Output of a DFT surrogate for real and hypothetical materials (not calculations).

With ML-r²SCAN, we obtain for Be3Sr4Si (I-42d, #122) an ε″ (interband, 0.5 eV) of 44. Calculations on Pd2Ni2In6TiSc (P4/mmm, #123) with ML-r²SCAN yield a D(EF) of 0.45 per eV per atom. With ML-r²SCAN, we obtain for ordered Cd0.5Zn0.5SiAs2 (I-4, #82) an ωLO,max of 405 cm^-1. With ML-r²SCAN, we obtain for ordered Mg0.5Cd0.5Ta3V3Mo (P3m1, #156) a C33 of 229 GPa. Calculations on SnMgRb2O4 (I-4, #82) with ML-r²SCAN yield an estimated SOC-corrected minimum direct gap of 3.3 eV. Calculations on amorphous 64.2BaO·21.2Nb2O5·14.5ZrO2 with ML-r2SCAN+rVV10 (remark: a learned potential made the glass) yield an average cation CN of 6.4. Calculations on Ga4Pd3MnLa2 (P-4m2, #115) with ML-r²SCAN yield a Debye temperature of 218 K. Calculations on BaSn2O5 (Pbam) (at 300 K) with ML-r2SCAN+U yield a lattice thermal conductivity along [001] of 9 W/m·K. Calculations on FrVSe2O8 (P-3, #147) with ML-HSE yield an estimated Eg (with SOC) of 3.2 eV. Calculations on Li2GaO2F (P-1) with ML-r2SCAN+U shifted to the HSE06 gap yield a n∞ of 1.6. Calculations on Al7AuCa2 (P-4m2, #115) with ML-r²SCAN yield a maximum plasma frequency of 5.0 eV. Calculations on GeRu5 (Cm, #8) with ML-r²SCAN yield a largest on-site spin moment (sphere-integrated) of 0.4 μB.